Machine-learning estimates, not calculations

1. V₆Si₅ (011) (Ibam)/YGe (010) (Cmcm) stack: ML-predicted r2SCAN+rVV10 work of separation 2.5 J/m²
2. Fd-3m YNi2(110) on Cmcm Fe3Al2Si4(010): ML-predicted r2SCAN+rVV10 work of separation 4.1 J/m²
3. SnF₃ (100) (Fm3̄m)/TiCoSb (100) (F4̄3m) stack: ML-predicted r2SCAN+rVV10 work of separation 1 J/m²
4. P4/mbm Hf3Si2(100) on I4/mmm WSi2(001): ML-predicted r2SCAN+rVV10 work of separation 3.7 J/m²
5. Au (100) (Fm3̄m)/BaHfN₂ (001) (P4/nmm) stack: ML-predicted r2SCAN+rVV10 (remark: this method failed a lab check: work of separation) work of separation 1.1 J/m²
6. ZrGe (001) (Pnma)/Mo₅Ge₃ (110) (I4/mcm) stack: ML-predicted r2SCAN+rVV10 work of separation 2.9 J/m²
7. I4/mmm MoSi2(001) on P4/nmm LiOH(001): ML-predicted r2SCAN+rVV10 (remark: this method failed a lab check: work of separation) work of separation 0.3 J/m²
8. PdSb₂ (100) (Pa3̄)/NbO (100) (Pm3̄m) stack: ML-predicted r2SCAN+rVV10 work of separation 2.4 J/m²
9. Fm-3m Cu(111) on R-3m NaTmS2(10-14): ML-predicted r2SCAN+rVV10 (remark: this method failed a lab check: work of separation) work of separation 1.2 J/m²
10. BAs (111)A (F4̄3m)/ZnFe₂O₄ (111) (Fd3̄m) stack: ML-predicted r2SCAN+rVV10 work of separation 1.6 J/m²
11. CoSn₂ (100) (I4/mcm)/ScSe (100) (Fm3̄m) stack: ML-predicted r2SCAN+rVV10 work of separation 1.2 J/m²
12. Mg (101̄1) (P6₃/mmc)/PtS (112) (P4₂/mmc) stack: ML-predicted r2SCAN+rVV10 (remark: this method failed a lab check: work of separation) work of separation 2.7 J/m²